# Properties predicted by machine learning for possibly hypothetical materials

ML-r2SCAN run on Zr4Sc6Ni7Ge3 in Pmm2 finished: intraband plasma frequency = 2.32 eV
ML-r2SCAN run on Ti5Si2As2 in Cmce, pair of Si_As and As_Si antisite defects, charge: 0 finished: defect formation energy E_form of a closely spaced antisite pair = 0.81 eV
ML-r2SCAN run on LiYCo2Al2 in Imm2 finished: intraband plasma frequency = 2.60 eV
ML-r²SCAN+rVV10 run on melt-quenched amorphous hafnium tantalum magnesium aluminum oxide (Hf0.43Ta0.33Mg0.14Al0.1O1.975) (remark: a learned potential made the glass) finished: ΔE_f = -3.35 eV atom⁻¹